# A fitted model's guesses for known or invented materials (not calculations)

Task: estimate the ML-HSE06 result for AgMnPO<sub>4</sub> [P-1].
Answer: predicted bandgap energy 3.27 eV

Q: What does ML-DD-r²SCANH with spin-orbit coupling give for SrSnAs2 [C2/c]?
A: The predicted bandgap energy is 1.32 eV.

Q: What does ML-HSE06 give for Pt<sub>2</sub>WTeO<sub>6</sub> [P2<sub>1</sub>/c]?
A: The predicted bandgap energy is 1.25 eV.

Q: What does ML-HSE06 give for Eu<sub>3</sub>Sb<sub>5</sub>O<sub>12</sub> [I-43m]?
A: The predicted bandgap energy is 2.19 eV.

Task: estimate the ML-HSE06 result for SrPdNpSe<sub>3</sub> [R-3m].
Answer: predicted bandgap energy 0.00 eV

Q: What does ML-HSE06 give for Cu<sub>2</sub>ZnMnSe<sub>4</sub> [I-42m]?
A: The predicted bandgap energy is 0.00 eV.

Task: estimate the ML-DD-r²SCANH with spin-orbit coupling result for WBSe<sub>3</sub> [R3m].
Answer: predicted bandgap energy 1.67 eV

Q: What does ML-HSE06 give for CaCo<sub>2</sub> [Pa-3]?
A: The predicted bandgap energy is 0.00 eV.

Task: estimate the ML-DD-r²SCANH with spin-orbit coupling result for Ni<sub>3</sub>O(SO<sub>4</sub>)<sub>2</sub> [P2<sub>1</sub>/m].
Answer: predicted bandgap energy 6.32 eV

Task: estimate the ML-HSE06 result for Cu<sub>7</sub>InAl<sub>2</sub> [I4/mmm].
Answer: predicted bandgap energy 0.00 eV

Q: What does ML-HSE06 give for BeInCl3 [C2/m]?
A: The predicted bandgap energy is 4.01 eV.

Task: estimate the ML-HSE06 result for MgAl<sub>3</sub>CuTe<sub>3</sub>Se<sub>2</sub> [Pmm2].
Answer: predicted bandgap energy 1.97 eV

Task: estimate the ML-HSE06 result for SrInO2F [P-1].
Answer: predicted bandgap energy 3.66 eV

Q: What does ML-HSE06 give for TiAs2O6 [Pbcn]?
A: The predicted bandgap energy is 3.81 eV.

Q: What does ML-HSEsol give for MgGeSe<sub>3</sub> [C2/c]?
A: The predicted bandgap energy is 1.61 eV.

Task: estimate the ML-HSE06 result for Cu<sub>8</sub>Pt(InC<sub>4</sub>N<sub>4</sub>)<sub>7</sub>(CN)<sub>4</sub> [P-42m].
Answer: predicted bandgap energy 0.76 eV

Q: What does ML-HSE06 give for Mn2TeSe [P21/c]?
A: The predicted bandgap energy is 2.06 eV.

Task: estimate the ML-HSE06 result for La7MgTi4Cr3O24 [P21].
Answer: predicted bandgap energy 3.60 eV

Q: What does ML-HSE06 give for Cs<sub>2</sub>LiSbBr<sub>6</sub> [Cmc2<sub>1</sub>]?
A: The predicted bandgap energy is 3.43 eV.

Q: What does ML-HSE06 give for Nd<sub>3</sub>SmPa<sub>4</sub>O<sub>16</sub> [P-4m2] (remark: 4f levels left out)?
A: The predicted bandgap energy is 4.42 eV.

Q: What does an ML model of an optimally tuned hybrid with spin-orbit coupling give for Rb<sub>2</sub>TiAs<sub>2</sub> [Ibam]?
A: The predicted bandgap energy is 1.29 eV.

Q: What does ML-HSE06 give for Cd2Ga2PSeSN [Pmm2]?
A: The predicted bandgap energy is 1.37 eV.

Q: What does ML-HSE06+D3 give for FrRbLiAs [I-42d]?
A: The predicted bandgap energy is 1.00 eV.

Task: estimate the ML-HSE06 result for Be2AlPN4 [I-42m].
Answer: predicted bandgap energy 4.89 eV

Q: What does ML-HSE06 give for Rb<sub>3</sub>Ca<sub>2</sub>PaSe<sub>6</sub> [C2/m]?
A: The predicted bandgap energy is 2.94 eV.

Task: estimate the ML-HSE06 result for RbGa(SCN)<sub>4</sub> [P2<sub>1</sub>2<sub>1</sub>2].
Answer: predicted bandgap energy 4.61 eV

Task: estimate the ML-DD-r²SCANH with spin-orbit coupling result for LiTcO<sub>4</sub> [P2<sub>1</sub>/c].
Answer: predicted bandgap energy 6.55 eV

Q: What does ML-HSE06 give for C<sub>8</sub>H<sub>12</sub>ClN<sub>3</sub>O [P-1]?
A: The predicted bandgap energy is 4.20 eV.

Task: estimate the ML-HSE06 result for Tm<sub>20</sub>In<sub>2</sub>Ag<sub>7</sub>Ge<sub>7</sub> [P-6m2] (remark: 4f levels left out).
Answer: predicted bandgap energy 0.00 eV

Task: estimate the ML-GW (G₀W₀@r²SCAN) result for Rb<sub>8</sub>AuI<sub>4</sub>Br<sub>3</sub> [R-3m].
Answer: predicted bandgap energy 5.83 eV

Q: What does ML-HSE06 give for SrZn2BiAs [P3m1]?
A: The predicted bandgap energy is 0.07 eV.

Q: What does ML-HSE06 give for Ga<sub>8</sub>CuIr<sub>2</sub>Pt [I-42m]?
A: The predicted bandgap energy is 0.00 eV.